Approximate values from a learned model for real and hypothetical materials (not first-principles results):

The (110) facet of Y₃RuGa₃ (space group C2/m) was studied in ML-r2SCAN, where its workfunction equals 3.04 eV.
The (100) facet of LaCu₄In (space group F-43m) was studied in an ML model of the study of adsorption in HSE06+D4 (starting from r2SCAN's structures), where its F adsorption energy (HSE06+D4) equals -2.28 eV.
Within ML-r2SCAN+rVV10 with HSE06 band edges, the Cd (0001)–GaPO₄ (01−12) interface is found to have an n-type barrier height of 2.28 eV.
a TaIr contact on AlN (0001) was studied in ML-r2SCAN, where its specific interfacial energy equals 2.33 J/m^2.
Within an ML model of the study of a defect (r2SCAN+rVV10, against HSE06's band edges, with one trapped carrier's self-interaction removed), a Bi dopant on a Pb site (BiPb) in PbO (space group Pbcm) (remark: further charges may be stable) is found to have a defect formation energy E_f (EF at midgap, most favorable chemical potentials) of -0.30 eV.
Within ML-r2SCAN+rVV10 with HSE06 band edges, Pbam Ca2SnO4(010) on R-3m Ba2NF(10-14) is found to have a VBO (Ca₂SnO₄ relative to Ba₂NF) of -2.69 eV.
Within ML-r2SCAN with HSE06's shift, amorphous As₁₅S₆₅Se₂₀ (remark: a learned potential made the glass; this method failed a lab check) is found to have a predicted Tauc gap of 2.02 eV.
Ni₂ScSbO₆ (space group R3) was studied in ML-r2SCAN+U and HSE06, where its static relative permittivity equals 11.5.
Zr₂Cu₂AsP₂ (space group C2/m) was studied in ML-r2SCAN, where its incompressibility equals 131 GPa.
Zn₁₁Ni₂Mo₃Ru₃W₃ (space group Pm) was studied in ML-r2SCAN, where its ωp equals 2.91 eV.
Within ML-r2SCAN+rVV10, the (10-10) facet of CdSe (space group P3₂21) (from the bulk band edges) is found to have an ionization potential of 5.86 eV.
BiOCl (001) grown on Mo (110) was studied in ML-r2SCAN+rVV10 (remark: this method failed a lab check), where its interfacial work of separation equals 0.99 J/m^2.